compound  symmetry  system  theory  ΔEf [eV]
BeGe2N4Zn  #82  neutral nitrogen vacancy, N-rich  ML-r2SCAN meta-GGA  3.1
PtSe  #194  neutral platinum vacancy, Pt-rich  ML-r2SCAN meta-GGA  0.1
Pd3RaSe4  #223  neutral palladium vacancy, Pd-rich  ML-r2SCAN+rVV10  1.6
Na2CdSiO4  Pnma  neutral O vacancy, O-rich  ML-r2SCAN meta-GGA  4.9
AsCsEuS3  #14  neutral sulfur vacancy, S-rich  ML-r2SCAN+rVV10  1.8
HfTiO4  P-421m  neutral O vacancy, O-rich  ML-r2SCAN meta-GGA  6.0
TiSe2  P21/m  neutral Se vacancy, Se-rich  ML-r2SCAN+rVV10  1.8
FeGaO6Te  #150  neutral oxygen vacancy, O-rich  ML-r2SCAN+rVV10  3.1
Ni5Tl3  #164  neutral nickel vacancy, Ni-rich  ML-r2SCAN meta-GGA  -0.1
Ba4ORbSb3  #13  neutral barium vacancy, Ba-rich  ML-r2SCAN+rVV10  4.1
H27Ir6K9Si7Tc4  #107  neutral iridium vacancy, Ir-rich  ML-r2SCAN+rVV10  1.3
Sc4Be3Mg  R-3m  neutral Be vacancy, Be-rich  ML-r2SCAN meta-GGA  1.2
NiSi4Zn3  #11  neutral silicon vacancy, Si-rich  ML-r2SCAN meta-GGA  0.7
CaIn2  Fd-3m  neutral In vacancy, In-rich  ML-r2SCAN meta-GGA  1.1
FeSi  #191  neutral iron vacancy, Fe-rich  ML-r2SCAN meta-GGA  1.5
Al4NiO8Zn  #62  neutral nickel vacancy, Ni-rich  ML-r2SCAN+U  4.3